Estimates from a network trained on simulations for known or invented materials (not calculations):

[an ML model of a dielectric-dependent hybrid + spin-orbit coupling] β-AlIn0.5Ga0.5O3–β-Al0.25In0.5Ga1.25O3 heterointerface, (−201) orientation, at the in-plane lattice constant of β-AlGaO3 (remark: this method failed a lab check): conduction-band offset (second layer minus the first layer) = -0.32 eV
[an ML model of a dielectric-dependent hybrid + spin-orbit coupling] Ca0.5Pb0.5Sn0.75Ti0.25O3–YInO3 heterointerface, (001) orientation, at the in-plane lattice constant of NdGaO3 (remark: this method failed a lab check): conduction-band offset (second layer minus the first layer) = 0.49 eV
[an ML model of a dielectric-dependent hybrid + spin-orbit coupling] NaSbO3–PbHf0.75Ti0.25O3 heterointerface, (001) orientation, at the in-plane lattice constant of PbTiO3 (remark: this method failed a lab check): conduction-band offset (second layer minus the first layer) = 1.70 eV
[an ML model of a dielectric-dependent hybrid + spin-orbit coupling] SrZr0.5Sn0.5O3/Ba0.5Ca0.5Sn0.75Ge0.25O3 on KNbO3(001) (remark: this method failed a lab check): conduction-band offset (second layer minus the first layer) = -3.04 eV
[an ML model of a dielectric-dependent hybrid + spin-orbit coupling] SrZrO3/La0.5Y0.5ScO3 on PrScO3(001) (remark: this method failed a lab check): conduction-band offset (second layer minus the first layer) = 0.90 eV
[an ML model of a dielectric-dependent hybrid + spin-orbit coupling] NaNbO3/SrSnO3 on BiLuO3(001) (remark: this method failed a lab check): conduction-band offset (second layer minus the first layer) = 0.27 eV
[an ML model of a dielectric-dependent hybrid + spin-orbit coupling] SrZrO3–SrSnO3 heterointerface, (001) orientation, at the in-plane lattice constant of PbZrO3 (remark: this method failed a lab check): conduction-band offset (second layer minus the first layer) = -2.06 eV
[an ML model of a dielectric-dependent hybrid + spin-orbit coupling] PbHf0.5Ge0.5O3–NaTa0.25Sb0.75O3 heterointerface, (001) orientation, at the in-plane lattice constant of YInO3 (remark: this method failed a lab check): conduction-band offset (second layer minus the first layer) = -0.83 eV
[an ML model of a dielectric-dependent hybrid + spin-orbit coupling] KTa0.5Nb0.5O3–Sr0.5Pb0.5TiO3 heterointerface, (001) orientation, at the in-plane lattice constant of La0.5Y0.5ScO3 (remark: this method failed a lab check): conduction-band offset (second layer minus the first layer) = 0.27 eV
[an ML model of a dielectric-dependent hybrid + spin-orbit coupling] PbZr0.25Hf0.75O3–PbTi0.5Ge0.5O3 heterointerface, (001) orientation, at the in-plane lattice constant of KTa0.25Nb0.75O3 (remark: this method failed a lab check): conduction-band offset (second layer minus the first layer) = 0.27 eV
[an ML model of a dielectric-dependent hybrid + spin-orbit coupling] NaTa0.5Nb0.5O3–NaTa0.25Sb0.75O3 heterointerface, (001) orientation, at the in-plane lattice constant of Sr0.5Pb0.5SnO3 (remark: this method failed a lab check): conduction-band offset (second layer minus the first layer) = -0.43 eV
[an ML model of a dielectric-dependent hybrid + spin-orbit coupling] β-In0.25Ga1.75O3–β-AlGaO3 heterointerface, (−201) orientation, at the in-plane lattice constant of β-AlIn0.25Ga0.75O3 (remark: this method failed a lab check): conduction-band offset (second layer minus the first layer) = 0.89 eV
[an ML model of a dielectric-dependent hybrid + spin-orbit coupling] PbSnO3/Sr0.5Ca0.5HfO3 on GdScO3(001) (remark: this method failed a lab check): conduction-band offset (second layer minus the first layer) = 2.43 eV
[an ML model of a dielectric-dependent hybrid + spin-orbit coupling] SrSn0.25Ti0.75O3–PbTi0.25Ge0.75O3 heterointerface, (001) orientation, at the in-plane lattice constant of PrScO3 (remark: this method failed a lab check): conduction-band offset (second layer minus the first layer) = -0.29 eV
[an ML model of a dielectric-dependent hybrid + spin-orbit coupling] BiScO3–LaLuO3 heterointerface, (001) orientation, at the in-plane lattice constant of NdScO3 (remark: this method failed a lab check): conduction-band offset (second layer minus the first layer) = 2.77 eV
[an ML model of a dielectric-dependent hybrid + spin-orbit coupling] SrHfO3–La0.5Bi0.5Al0.25In0.75O3 heterointerface, (001) orientation, at the in-plane lattice constant of KSbO3 (remark: this method failed a lab check): conduction-band offset (second layer minus the first layer) = -1.08 eV